a-Ge5As6Te75Se14 | ML-r2SCAN+D3 (remark: a learned potential made the glass) | formation energy 0.09 eV atom⁻¹
SbPTe3 in C2/m | ML-DFT (r2SCAN) | high-frequency dielectric constant ε∞ 25.5